formula	symmetry	theory	result
Li5ScP3F17	P4/mbm	ML-r²SCAN	me* 8.6 m0
Na4Ce3YS8	R-3m	ML-HSE	ε∞ 4.39
MgZr6Ti12N17	P-3m1	ML-r²SCAN	bulk modulus 256 GPa
Y6AgGa2	P21212	ML-r²SCAN	bulk modulus 56 GPa